Estimates for ideal, clean interfaces

At the ML-r2SCAN+rVV10 level, the MnAs(10-10)/Cu6Sn5(001) interface shows an ideal work of separation of 1.7 J/m2.
According to ML-r2SCAN+rVV10, F-43m AlSb(110) on Pnma MgB4(101) has an ideal work of separation of 1.5 J/m2.